# ML estimates for known or invented materials (not calculations)

crystal	theory	remark	predicted Tauc gap [eV]
amorphous Ni50B33Al17 oxynitride with 30% N	ML-r2SCAN with HSE06's shift	a learned potential made the glass; this method failed a lab check	3.7
amorphous 81CaO-13.7Bi2O3-5.4Al2O3 (mol%)	ML-r2SCAN with HSE06's shift	a learned potential made the glass; this method failed a lab check	3.4
a-Ge22Ag36Te42	ML-r2SCAN with HSE06's shift	a learned potential made the glass; this method failed a lab check	0.5
amorphous Si93B7 oxynitride with 90% N	ML-r2SCAN with HSE06's shift	a learned potential made the glass; this method failed a lab check	4.5
amorphous 82TiO2-10ZrO2-8MgO (mol%)	ML-r2SCAN with HSE06's shift	a learned potential made the glass; this method failed a lab check	4.1
a-Ge18Te41S41	ML-r2SCAN with HSE06's shift	a learned potential made the glass; this method failed a lab check	0.9
amorphous Ta34Ni25Hf24Si17 oxide	ML-r2SCAN with HSE06's shift	a learned potential made the glass; this method failed a lab check	4.9
amorphous 71.2SiO2-24.1TiO2-4.7Li2O (mol%)	ML-r2SCAN with HSE06's shift	a learned potential made the glass; this method failed a lab check	4.8